# Neural-network predictions for known or invented materials

* a-Ge₀.₆Mg₀.₄O₁.₆ on a 4H-SiC substrate: ML-r2SCAN with hybrid band edges (remark: a learned potential made the glass; this method failed a lab check) conduction band offset (CBO, Ge₀.₆Mg₀.₄O₁.₆ relative to 4H-SiC) 0.05 eV
* a-Ta₀.₉Si₀.₁O₂.₄₅ on a 1L molybdenum diselenide substrate: ML-r2SCAN with hybrid band edges (remark: a learned potential made the glass; this method failed a lab check) conduction band offset (CBO, Ta₀.₉Si₀.₁O₂.₄₅ relative to MoSe₂) 0.65 eV